| Compound | Theory | Interface energy E$_{int}$ [J/m2] |
|---|---|---|
| Ga$_{2}$AsP(001) with a ScGe overlayer | ML-r2SCAN | -0.26 |